Estimates, from a fitted model

For each compound: ML-estimated band gap [eV]; ML-estimated formation enthalpy [eV per atom]; ML-estimated Debye temperature [kelvin]; ML-estimated bulk modulus [GPa]; ML-estimated Young's modulus [gigapascals]
Li0.8Ti1.5Al0.5Zn0.2N3 is 2.0 -1.41 707 166 242
Ag2Sn0.08Ge0.92S3 is 1.9 -0.30 211 52 41.0
NdSe2P2 is 1.1 -1.17 255 52 75
Ba3YbPS7 is 2.1 -1.91 223 42.4 51
DyGe2Se2 (P4/nmm, tetragonal) is 0.70 -1.03 253 65 83
Na0.99ScAg0.01Te2 is 1.4 -1.36 216 34.0 51
BaSn2Pb0.98Ge0.02O6 is 3.1 -2.11 443 157 205
AgGd3O9Pt2 is 2.2 -2.21 324 160 137
Mn0.95Pd0.05VAgO4 is 2.0 -1.86 342 94 80
W0.71Nb0.29O3 (P6/mmm, hexagonal) is 3.1 -2.34 362 85 134
MgNbS3 is 1.1 -1.35 332 65 92
Si0.026Cu0.0193Ge0.9467Sn0.008 is 0.69 0.03 337 68 99
AsOBr0.5I0.5 (P4/nmm) is 2.5 -0.86 170 18.9 29.8
LaSbSF6 is 4.5 -2.94 252 43.5 46.7
Mo0.62W0.38S2 is 2.0 -0.95 288 54 98
Sn2.88Hg0.12O4 (P21/c, monoclinic) is 2.3 -1.63 288 43.0 68
SnSe0.5695Te0.1005S0.3I0.03 is 0.8 -0.43 189 33.5 41.7
Ba5Au3O9Cl is 2.2 -1.95 231 66 69
SnH is 1.6 0.15 209 21.6 36.8
MgBi2S4 is 1.2 -0.67 214 41.3 51
Si0.43Sn0.57 is 0.63 0.06 297 62 85
MnIP is 1.7 -0.48 238 28.4 58
F5CdSe is 5.5 -1.95 213 26.1 31.4
K1.8Cs0.2SnAu2S4 is 2.8 -0.73 141 16.7 21.6
SrCdSnS4 is 2.6 -1.13 232 37.7 47.6
Bi2Te2.95S0.05 is 0.18 -0.16 160 34.4 47.2
Mg2AlZnN3 (P63/mmc, hexagonal) is 3.2 -1.00 624 134 196
Al0.85As0.9Ga0.15Sb0.1 is 1.9 -0.53 365 72 100
Pr0.15VIn0.85O4 is 3.0 -2.33 394 94 103
Rb3Pr2Br9 (R-3c, rhombohedral) is 4.7 -2.19 135 14.6 19.2
As2S7 is 2.4 -0.10 190 10.7 21.0
Tl1.7Cs0.3TeBr6 (P4/mnc, tetragonal) is 2.2 -0.72 113 16.0 18.3